Machine-learning estimates for real and hypothetical materials (not first-principles results)

## rhombohedral NiGa2SiO6 (R3)
ML-r2SCAN+U results
predicted volumetric deformation potential of the energy gap: -6.03 eV

## CaLiScTe3 (P21/m)
ML-r²SCAN results
predicted volumetric deformation potential of the energy gap: 2.27 eV

## monoclinic Ba2CaSnS4 (P2/m)
ML-r2SCAN+rVV10 results
predicted volumetric deformation potential of the energy gap: 4.26 eV

## orthorhombic cesium tungstate (Pnma)
ML-r²SCAN results
predicted volumetric deformation potential of the energy gap: -3.61 eV

## trigonal Sr2CaP2 (P-3m1)
ML-r2SCAN+rVV10 results
predicted volumetric deformation potential of the energy gap: 2.21 eV

## monoclinic Ba2SrSn3P6O24 (C2/m)
ML-r²SCAN results
predicted volumetric deformation potential of the energy gap: -6.38 eV

## orthorhombic Cd2H2BrCl (Cmc2_1)
ML-r²SCAN results
predicted volumetric deformation potential of the energy gap: -0.36 eV

## tetragonal Ca2MnSi2O7 (P-42_1m)
ML-r²SCAN results
predicted volumetric deformation potential of the energy gap: 0.21 eV

## C3H14FGe2InSb2O7 (P-1)
ML-r2SCAN+rVV10 results
predicted volumetric deformation potential of the energy gap: 1.29 eV

## RuSi2O6 (P42/mnm)
ML-r²SCAN results
predicted volumetric deformation potential of the energy gap: -0.23 eV

## trigonal LaMoCrO6 (P-31c)
ML-r²SCAN results
predicted volumetric deformation potential of the energy gap: 1.76 eV

## orthorhombic Sr3Zn2H4Cl10 (Pmn2_1)
ML-r2SCAN+rVV10 results
predicted volumetric deformation potential of the energy gap: -0.56 eV

## orthorhombic ruthenium diphosphide (Pnnm)
ML-r²SCAN results
predicted volumetric deformation potential of the energy gap: -0.35 eV

## orthorhombic Ba5Fe4Se11 (Pmn2_1)
ML-r2SCAN+rVV10 results
predicted volumetric deformation potential of the energy gap: 1.55 eV

## orthorhombic TaSbO4 (Pnna)
ML-r²SCAN results
predicted volumetric deformation potential of the energy gap: -0.82 eV

## Al3Cu2AsO9 (I-4)
ML-r²SCAN results
predicted volumetric deformation potential of the energy gap: -0.32 eV

## monoclinic Ag2P2O7 (C2/c)
ML-r²SCAN results
predicted volumetric deformation potential of the energy gap: -0.15 eV

## tetragonal Sr2MnSiO6 (I4/m)
ML-r2SCAN+U results
predicted volumetric deformation potential of the energy gap: -6.37 eV

## trigonal TbAgZnP2 (P3m1)
ML-r²SCAN results
remark: 4f levels left out
predicted volumetric deformation potential of the energy gap: 1.39 eV

## orthorhombic SiAg6Ge2Te3S6 (Cmc2_1)
ML-r²SCAN results
predicted volumetric deformation potential of the energy gap: -2.25 eV

## olivine Mn2GeS4
ML-r²SCAN results
predicted volumetric deformation potential of the energy gap: 3.15 eV

## tetragonal LiHoMgAg2Te4 (P-42_1m)
ML-r2SCAN+rVV10 results
remark: 4f levels left out
predicted volumetric deformation potential of the energy gap: 0.93 eV

## Ag2ZnSiSSe3 (Cm)
ML-r²SCAN results
predicted volumetric deformation potential of the energy gap: -3.17 eV

## monoclinic V3AgGeBi2O13 (C2/c)
ML-r²SCAN results
predicted volumetric deformation potential of the energy gap: 2.65 eV

## triclinic C24H21F2AsO3 (P1)
ML-r2SCAN+rVV10 results
predicted volumetric deformation potential of the energy gap: 0.88 eV

## C3H9Al3GaO14P3 (Cc)
ML-r2SCAN+rVV10 results
predicted volumetric deformation potential of the energy gap: -2.89 eV

## rhombohedral Al7S10 (R32)
ML-r2SCAN+rVV10 results
predicted volumetric deformation potential of the energy gap: -1.32 eV

## tetragonal La5InAs2S14 (I-4)
ML-r2SCAN+rVV10 results
predicted volumetric deformation potential of the energy gap: 0.37 eV

## monoclinic (NI4)2PbCl6 (P2_1/c)
ML-r2SCAN+rVV10 results
predicted volumetric deformation potential of the energy gap: 0.97 eV

## monoclinic DySbO4 (C2/c)
ML-r²SCAN results
remark: 4f levels left out
predicted volumetric deformation potential of the energy gap: -5.48 eV

## tetragonal YBi2O4Cl (P4/mmm)
ML-r²SCAN results
predicted volumetric deformation potential of the energy gap: 2.24 eV